* Ga3AuNd(112) surface (space group I4mm): ML-DFT-r2SCAN surface energy per unit area 0.95 J/m2
* NiAgS$_{2}$ (space group R$\bar{3}$m): ML-DFT-HSE06 predicted bandgap energy 0.00 eV
* NbCo$_{4}$B$_{2}$Mo$_{2}$ (space group P$\bar{3}$m1): ML-DFT-r2SCAN direction-averaged coefficient of linear thermal expansion (CLTE) at room temperature 7.5 ppm/°C
* PtPdSr$_{4}$ (space group P4/mmm): ML-DFT-r2SCAN plasma energy ħω_p 2.17 eV
* In0.125Ga0.875As/Hg0.1875Zn0.8125Se on GaSb(001): ML-HSE06 + SOC (remark: this method failed a lab check) E$_{c}$(second layer) - E$_{c}$(first layer) 0.28 eV
* CuAl$_{2}$ contact to GaN(000$\bar{1}$): ML-DFT-r2SCAN interfacial energy -0.55 J/m2
* SnFe$_{21}$Ca$_{8}$Ge$_{5}$ (space group P6$_{3}$mc): ML-DFT-r2SCAN formation enthalpy -0.08 eV atom⁻¹
* B3 zinc oxide, Zn and O on each other's sites, charge: 0: ML-DFT-r2SCAN formation energy of a close antisite pair 10.52 eV
* SrCuScHf2 (space group I-4m2): ML-DFT-r2SCAN formation enthalpy 0.11 eV atom⁻¹
* In$_{26}$ReAs$_{26}$Se(111) (space group F$\bar{4}$3m): ML-r²SCAN+rVV10 surface energy per unit area 0.81 J/m2
* VTe$_{2}$–WSe$_{2}$ monolayer interface: ML-r²SCAN+rVV10 with HSE06 band edges (remark: this method failed a lab check) barrier height Φ$_{Bn}$ 1.30 eV
* a-Si$_{0.3}$Sb$_{0.11}$Te$_{0.1}$Se$_{0.49}$: an ML model of a learned potential mass density (ρ) 3.66 g/cm^3
* Ir$_{2}$Sr$_{3}$C (space group C2/c): ML-DFT-r2SCAN B$_{0}$ 58 GPa
* Ga(010) on Sr-ended SrHfO3(101) (orthorhombic perovskite structure): ML-r²SCAN+rVV10 with HSE06 band edges barrier height Φ$_{Bn}$ 2.05 eV
* amorphous Ge3S71Se26: ML-r²SCAN+rVV10 (remark: a learned potential made the glass) mass density (ρ) 2.65 g/cm^3
* ordered In$_{1.5}$Al$_{0.5}$Te$_{3}$ (space group Ia$\bar{3}$): ML-r²SCAN+rVV10 B$_{0}$ 38.5 GPa
* Y$_{3}$LaAs$_{4}$ (space group P2/c): ML-r²SCAN+rVV10 plasma energy ħω_p 1.28 eV
* tetragonal Bi$_{2}$O$_{2}$Se(112)/cubic GaP(110) stack: ML-r²SCAN+rVV10 (remark: this method failed a lab check) work of separation W$_{sep}$ 0.73 J/m2
* VZrGe (space group I4/mmm): ML-DFT-r2SCAN predicted bandgap energy 0.00 eV
* Li2SrTe2 (space group P-3m1): ML-r²SCAN+rVV10 B$_{0}$ 30.3 GPa
* Te$_{3}$OsSe (space group P2$_{1}$): ML-r²SCAN+rVV10 predicted bandgap energy 0.00 eV
* NiLaAs$_{2}$ (space group I$\bar{4}$m2): ML-r²SCAN+rVV10 predicted bandgap energy 0.00 eV
* Ga$_{2}$Ni$_{2}$CoGe (space group Cmcm): ML-DFT-r2SCAN predicted bandgap energy 0.00 eV
* Pt$_{8}$Sn$_{16}$Y$_{4}$LaSr$_{3}$ (space group P$\bar{6}$m2): ML-DFT-r2SCAN shear modulus 35.2 GPa
* WSn$_{3}$Ti$_{4}$CaO$_{15}$ (space group P2$_{1}$/c): ML-DFT-r2SCAN effective mass of electrons 3.2 mₑ
* corundum-type Nb$_{2}$Mg$_{4}$O$_{9}$, Ti incorporated on the Nb sublattice: ML-DD-RSH-CAM (remark: further charges may be stable) E(0/−) - E$_{VBM}$ 2.00 eV
* amorphous Al$_{2}$O$_{3}$ with a LuZr overlayer, interfacial oxygen 2 nm⁻²: ML-DFT-r2SCAN (remark: a learned potential made the glass; this method failed a lab check) eWF 3.42 eV
* junction between K$_{x}$Ag$_{1-x}$NbO$_{3}$ (x = 0.5) and LaGa$_{x}$Sc$_{1-x}$O$_{3}$ (x = 0.5) on a (001) SrTiO$_{3}$ substrate: an ML model of a dielectric-dependent hybrid + SOC (remark: this method failed a lab check) E$_{c}$(second layer) - E$_{c}$(first layer) 3.56 eV
* Sn$_{2}$CsFr$_{3}$Cl$_{12}$ (space group C2/c): ML-r²SCAN+rVV10 (remark: without LO-TO splitting) maximum zone-center phonon frequency (no LO-TO splitting) 323 cm^-1
* Mg3CdSe4 (space group P-43m), P on Se's site: an ML model of the study of a defect (r²SCAN+rVV10, against HSE06's band edges) (remark: further charges may be stable) formation energy of the defect with the Fermi level at mid-gap, under growth conditions that favour it 1.54 eV
* SnCuAgSiTe$_{4}$ (space group I$\bar{4}$), neutral Cu vacancy, Cu-rich: ML-DFT-r2SCAN defect formation enthalpy ΔH$_{f}$ -0.01 eV
* AlMgLiP$_{2}$ (space group F$\bar{4}$3m), diffusion of interstitial P, path: the easiest: ML-HSE06 on a learned potential's paths migration energy ΔE$_{m}$ 0.88 eV